Task: estimate the ML-GW (G₀W₀@HSE06) result for Hf9Sc3Ta12Tl4 [P6_3/m, #176].
Answer: estimated energy band gap 0.33 eV

Task: estimate the ML-HSE result for Sr6Ti3Si5Bi2O25 [P1, #1].
Answer: estimated energy band gap 4.50 eV

Q: What does ML-HSE give for CdCr2SeS3 [Imm2]?
A: The estimated energy band gap is 1.86 eV.

Q: What does ML-HSE give for MgZnScGaS5 [Pm, #6]?
A: The estimated energy band gap is 2.21 eV.

Q: What does ML-HSE give for Cs2SrCaCl6 [Fm-3m, #225]?
A: The estimated energy band gap is 6.73 eV.

Task: estimate the ML-HSE result for CaTa3NbO11 [P6_322, #182].
Answer: estimated energy band gap 4.77 eV

Task: estimate the ML-HSE result for Ac3Mg8NbV3N15 [Cmc2_1, #36].
Answer: estimated energy band gap 2.96 eV

Q: What does ML-HSE give for Li2(BrO3)(OH) [Pmn2_1, #31]?
A: The estimated energy band gap is 5.99 eV.

Q: What does ML-HSE give for Pd2InGaTe4 [I-42m]?
A: The estimated energy band gap is 0.00 eV.

Q: What does ML-HSE06+D3 give for ThTeS [F-43m, #216]?
A: The estimated energy band gap is 1.49 eV.

Task: estimate the ML-HSE result for RbAgPuF6 [P312].
Answer: estimated energy band gap 3.12 eV

Task: estimate the ML-HSE result for PbBiO3 [Fm-3m, #225].
Answer: estimated energy band gap 0.00 eV

Q: What does ML-HSE give for CuNb2Te4 [Pm, #6]?
A: The estimated energy band gap is 0.00 eV.

Task: estimate the ML model of an optimally tuned hybrid with spin-orbit coupling result for GaAl15Si8Se8 [C2, #5].
Answer: estimated energy band gap 1.85 eV

Q: What does ML-HSE give for BaMg2Zr2O7 [I4/mmm, #139]?
A: The estimated energy band gap is 4.71 eV.

Task: estimate the ML-GW (G₀W₀@HSE06) result for Pb2Fe2O5 [Pbcn].
Answer: estimated energy band gap 3.77 eV

Q: What does ML-DD-RSH-CAM with spin-orbit coupling give for Al2GaAs3P9 [Cc]?
A: The estimated energy band gap is 0.91 eV.

Task: estimate the ML-HSE result for KAlThO4 [Pnma, #62].
Answer: estimated energy band gap 5.63 eV

Q: What does ML-HSE give for H11C11ClO2 [P4_122, #91]?
A: The estimated energy band gap is 4.55 eV.

Q: What does ML-DD-r2SCANH with spin-orbit coupling give for Rb2Ag2NiTe4 [P42/mcm]?
A: The estimated energy band gap is 0.72 eV.

Q: What does ML-HSE give for CsPaSc2O6 [Pmn2_1, #31]?
A: The estimated energy band gap is 5.08 eV.

Q: What does ML-HSE give for AgIn3P2Se2 [P-4m2, #115]?
A: The estimated energy band gap is 0.96 eV.

Task: estimate the ML-HSE result for SbSnF5 [C2/c, #15].
Answer: estimated energy band gap 4.77 eV

Task: estimate the ML-DD-r2SCANH with spin-orbit coupling result for BaLa2Sn3Au6S12 [Pban, #50].
Answer: estimated energy band gap 2.18 eV

Task: estimate the ML-HSE result for NaLiAl6Cd2As8 [C2, #5].
Answer: estimated energy band gap 1.96 eV

Q: What does ML-HSE give for RbNaP3 [Fmmm, #69]?
A: The estimated energy band gap is 1.07 eV.

Task: estimate the ML-HSE result for Fr2PmNp4Cu2O16 [I4_1/a, #88] (remark: 4f levels left out).
Answer: estimated energy band gap 2.17 eV

Q: What does ML-HSE give for dolomite-type SrMg(CO3)2?
A: The estimated energy band gap is 6.99 eV.

Task: estimate the ML-HSE result for K15CeEu2Br23 [C2].
Answer: estimated energy band gap 2.29 eV

Task: estimate the ML-HSE result for Y2(TeO4)3 [C2/c, #15].
Answer: estimated energy band gap 3.81 eV

Q: What does an ML model of an optimally tuned hybrid with spin-orbit coupling give for SrBiSbO6 [P312, #149]?
A: The estimated energy band gap is 4.14 eV.

Q: What does ML-GW (G₀W₀@r2SCAN) give for IrF4 [P212121]?
A: The estimated energy band gap is 2.41 eV.